Estimated by a model fitted to DFT

1. Ta3AlC2(0001)/YP(100) junction: estimated r2SCAN+rVV10 work per unit area to separate the interface into two free surfaces 2.72 J m-2